ML-r²SCAN+D3 gives non-crystalline As₂₂Sb₉Se₄₄S₂₅ (at.%) (remark: a learned potential made the glass) an energy of formation of -0.04 eV/atom. ML-HSE06 + spin-orbit coupling predicts that the junction between GaAs₀.₃₇₅Sb₀.₆₂₅ and In₀.₁₂₅Ga₀.₈₇₅As on InP(001) (remark: this method failed a lab check) has a valence band discontinuity ΔE_v (positive if higher in the first layer) of 0.37 eV. ML-r²SCAN+rVV10 with HSE06 band edges gives 1L-SnSe supported on Ag (110) (remark: this method failed a lab check) a Schottky barrier height for electrons of 0.58 eV. ML-r2SCAN predicts that the Sr-Ir-Pd-Sn compound SrIrPdSn₂ (No. 129) has a formation energy per atom of -0.64 eV/atom.